Compound, Theory, Work of separation without relaxation [J m⁻²]
ML GaSe on a HfSiS electrode, ML-r2SCAN+rVV10, 0.27
ML ZrS2 on a 1T-TaS2 electrode, ML-r2SCAN+rVV10, 0.25
ML HfS2 on a Co(0001) electrode, ML-r2SCAN+rVV10, 1.17
ML PtS2 on a Ni(110) electrode, ML-r2SCAN+rVV10, 2.26